Formula  Symmetry  Case  Functional  Remark  Result
LuLa₂SbTe₃  P2₁/m, monoclinic  -  ML-r²SCAN+rVV10  -  bulk modulus B 45.7 GPa
CaSi₂  R3̄m, rhombohedral  (101̄1) slab  ML-r²SCAN  -  workfunction 3.77 eV
Ca₂OI₂  Ibam, orthorhombic  -  ML-r²SCAN+rVV10  -  m_e* 0.61 m_e
β-(Al₀.₃₇₅Ga₀.₆₂₅)₂O₃–β-Al₀.₅In₀.₂₅Ga₁.₂₅O₃ heterointerface, strained to β-Ga₂O₃ (2̄01)  -  -  an ML model of a dielectric-dependent hybrid + spin-orbit coupling  this method failed a lab check  barrier height for electrons going from the first layer to the second layer -0.30 eV
CuGePtO₅  P2₁2₁2₁, orthorhombic  -  ML-HSE06  -  ε_∞ 4.89
Na₂CdSnS₄  C2/c, monoclinic  -  ML-r²SCAN  -  α_V/3 at 300 K 20.2 ppm/K
Sm₂LuMnO₆  P2₁/c, monoclinic  -  ML-r²SCAN+U+rVV10  4f levels left out  estimated band gap 1.48 eV
Se-S-Sb glass (29 at.% S and 14 at.% Sb, balance Se)  -  -  ML-r²SCAN+rVV10  a learned potential made the glass  formation energy per atom 0.03 eV/atom